At the ML-r2SCAN and r2SCAN+rVV10 level, FrTmS2 (R-3m) shows an ε∞ of 4.8.
According to ML-r2SCAN+rVV10, triclinic B18H15Ta3S4 (P-1) has an estimated band-gap energy of 0.9 eV.
At the ML-r2SCAN with HSE06's shift level, a-Ge24.5La17.7O21.9N35.8 (remark: a learned potential made the glass; this method failed a lab check) shows an estimated band gap energy by the Tauc method of 3.1 eV.
At the ML-r2SCAN+U level, the (111) surface plane of monoclinic TiCrPbO7 (P21/c) shows an E_surf of 0.5 J/m^2.
According to ML-r2SCANh, LiScHg2Ti4O12 (Imm2) has a formation energy of -2.7 eV/atom.
At the ML-r2SCAN+rVV10 level, orthorhombic CdZn4Te4Se (Imm2) shows a hole eff. mass of 0.5 mₑ.
According to ML-DFT-r2SCAN, the (001) surface plane of orthorhombic Hf2PdGe3 (Amm2) has an E_ads(F) from r2SCAN of -1.0 eV.
According to ML-DFT-r2SCAN, cubic HfWCo2 (Fm-3m) has a plasma energy of 3.8 eV.
According to ML-DFT-r2SCAN, CuMnSb2 (P-4m2) has an estimated band-gap energy of 0.0 eV.
At the ML-DFT-r2SCAN level, the (110) surface plane of tetragonal K6O (I4/mmm) shows a vacuum work function of 2.1 eV.
At the ML-r2SCAN+rVV10 level, a-Si-Sr-K-P-O (cation ratio Si:Sr:K:P = 63:24:8:5) (remark: a learned potential made the glass) shows a density ρ of 2.9 g/cm3.
According to ML-DFT-PBEsol, orthorhombic YNi2CuBe2 (Cmmm) has a bulk elastic modulus of 138 GPa.